Calculated results with some random noise added

approximate hybrid DFT (HSE06) run on wurtzite aluminum nitride [P6₃mc, #186], S-S pair (S_N–S_N) (remark: at or just beyond a band edge in HSE06) finished: (−/2−) CTL below the CBM = -0.22 eV